Surrogate-model predictions for materials that may not exist (not calculations)

Calculations on Cu2Ca5 [C2/c, #15] with ML-r²SCAN yield a plasma frequency of 2.92 eV.